Surrogate-model predictions

- hexagonal Zn(0001)/tetragonal IrO2(100) interface: surrogate r2SCAN+rVV10 interfacial work of separation 2.3 J/m2
- cubic NiMnSb(111)/orthorhombic Ag2BaSnS4(100) interface: surrogate r2SCAN+rVV10 (remark: this method failed a lab check: work of separation) interfacial work of separation 1.8 J/m2
- P41212 Ti5Si4(001) on Pm-3m NbIr3(110): surrogate r2SCAN+rVV10 interfacial work of separation 5 J/m2
- tetragonal Sn(100)/orthorhombic Ag3Sn(021) interface: surrogate r2SCAN+rVV10 interfacial work of separation 1.2 J/m2
- cubic Th(100)/tetragonal Cr5B3(001) interface: surrogate r2SCAN+rVV10 interfacial work of separation 3.6 J/m2
- hexagonal NbSe2(0001)/orthorhombic Ca2Ge(001) interface: surrogate r2SCAN+rVV10 (remark: this method failed a lab check: work of separation) interfacial work of separation 1.3 J/m2
- hexagonal NiAs(10-11)/hexagonal AlTi4N3(0001) interface: surrogate r2SCAN+rVV10 interfacial work of separation 4.5 J/m2
- hexagonal Lu(0001)/tetragonal Mo3B2(110) interface: surrogate r2SCAN+rVV10 interfacial work of separation 4.6 J/m2
- cubic Au(100)/cubic MgCu2(111) interface: surrogate r2SCAN+rVV10 interfacial work of separation 3 J/m2
- cubic C(111)/hexagonal GaN(0001)A interface: surrogate r2SCAN+rVV10 interfacial work of separation 1.6 J/m2
- Pm-3m PrMg(100) on I4/mmm In(110): surrogate r2SCAN+rVV10 interfacial work of separation 2 J/m2
- cubic Fe4N(111)/hexagonal TaB2(0001) interface: surrogate r2SCAN+rVV10 interfacial work of separation 5.1 J/m2
- hexagonal Ti(0001)/cubic LaRu2(100) interface: surrogate r2SCAN+rVV10 interfacial work of separation 4.3 J/m2
- cubic CoGa(110)/rhombohedral KHoS2(10-14) interface: surrogate r2SCAN+rVV10 (remark: this method failed a lab check: work of separation) interfacial work of separation 1.1 J/m2
- R-3m PtCoO2(01-12) on I41/amd TbPO4(100): surrogate r2SCAN+rVV10 (remark: this method failed a lab check: work of separation) interfacial work of separation 1.2 J/m2
- tetragonal Zr3GeO8(001)/cubic CaO(100) interface: surrogate r2SCAN+rVV10 interfacial work of separation 1.1 J/m2
- P63/mmc Ti(10-10) on I4/mcm CsN3(110): surrogate r2SCAN+rVV10 (remark: this method failed a lab check: work of separation) interfacial work of separation 0.8 J/m2
- Im-3m W(100) on Pm-3n V3Sb(100): surrogate r2SCAN+rVV10 interfacial work of separation 5.6 J/m2
- cubic TbAs(100)/cubic NbO(100) interface: surrogate r2SCAN+rVV10 interfacial work of separation 2.7 J/m2
- hexagonal NbSe2(0001)/tetragonal AgAlSe2(101) interface: surrogate r2SCAN+rVV10 (remark: this method failed a lab check: work of separation) interfacial work of separation 0.3 J/m2
- hexagonal ThNi2(10-10)/rhombohedral NaInS2(10-11) interface: surrogate r2SCAN+rVV10 (remark: this method failed a lab check: work of separation) interfacial work of separation 1.9 J/m2
- tetragonal MgSb2O6(001)/tetragonal Sr4As2O(001) interface: surrogate r2SCAN+rVV10 interfacial work of separation 2.6 J/m2
- I41/amd YVO4(110) on I4/mmm Sr4As2O(001): surrogate r2SCAN+rVV10 interfacial work of separation 0.8 J/m2
- C2/m Ni3Sn4(20-1) on Immm V3B4(112): surrogate r2SCAN+rVV10 interfacial work of separation 2.9 J/m2
- hexagonal WC(10-10)/hexagonal Ti3Al(10-10) interface: surrogate r2SCAN+rVV10 interfacial work of separation 5.2 J/m2
- orthorhombic MoGe2(001)/cubic Pd3Sn(110) interface: surrogate r2SCAN+rVV10 interfacial work of separation 3.3 J/m2
- cubic TmIn3(100)/orthorhombic Ag3Sn(001) interface: surrogate r2SCAN+rVV10 interfacial work of separation 1.7 J/m2
- Pm-3m FeNi3(110) on Fm-3m LaTe(100): surrogate r2SCAN+rVV10 interfacial work of separation 2.2 J/m2
- rhombohedral Bi(0001)/orthorhombic Cu2CdSiSe4(010) interface: surrogate r2SCAN+rVV10 (remark: this method failed a lab check: work of separation) interfacial work of separation 0.3 J/m2
- hexagonal LaCu2(10-11)/cubic HoMg(100) interface: surrogate r2SCAN+rVV10 interfacial work of separation 2.1 J/m2
- hexagonal Ti3SiC2(0001)/cubic Pt(110) interface: surrogate r2SCAN+rVV10 interfacial work of separation 5.9 J/m2
- hexagonal NiAs(10-10)/hexagonal SrPd5(11-21) interface: surrogate r2SCAN+rVV10 interfacial work of separation 2.6 J/m2